# Surrogate-model predictions for materials that may not exist (not calculations)

Formula; Symmetry; System; Functional; Remark; Result
K4Y3NpN8; R-3m; -; ML-HSE06; -; predicted bandgap energy 1.62 eV
6H-SiC(0001) contacted by NiP; -; -; ML-r2SCAN with HSE06 band edges; this method failed a lab check; barrier height ΦBn 0.93 eV
non-crystalline silicon calcium oxynitride (Si0.71Ca0.29O0.734N0.651); -; -; ML-r2SCAN+rVV10; a learned potential made the glass; formation energy per atom (E_form) -2.19 eV atom⁻¹
(331) Ti3Nb surface; #225; -; ML-r2SCAN; -; surface energy σ 2.04 J m-2
YHf3W8; #8; -; ML-r2SCAN; -; predicted bandgap energy 0.00 eV
FrLiCO3; Fmm2; -; ML-r2SCAN; -; conduction-band effective mass 0.53 m_e
(107) Mo10Re3Al surface; #123; -; ML-r2SCAN; -; electron work function 4.67 eV
LiBaInF6; #163; -; ML-r2SCAN; -; shear modulus 18.4 GPa
Hg3Ta4O12; #146; 300 K; ML-r2SCAN; -; isotopically pure lattice thermal conductivity 1.82 W/(m·K)
amorphous Si60Y30B10 oxide; -; -; ML-r2SCAN+rVV10; a learned potential made the glass; elastic modulus 75 GPa
AlRu/a-Al2O3 gate stack, with 4.5 interfacial O atoms per nm²; -; -; ML-r2SCAN; "a learned potential made the glass; this method failed a lab check"; effective work function (EWF) 4.45 eV
NiThO; #63; -; ML-r2SCAN; -; predicted bandgap energy 0.00 eV
La6ZnIn2; P-62m; -; ML-r2SCAN; -; incompressibility 37.3 GPa
Sc17RuW3O36; P1; -; ML-r2SCAN; -; incompressibility 185 GPa
MnAlCo2P4; P-1; -; ML-r2SCAN; -; plasma energy 2.25 eV
YCuOSe; #129; Zr-on-Y substitution (Zr_Y); ML-HSE06; further charges may be stable; (+/0) CTL above the VBM 1.83 eV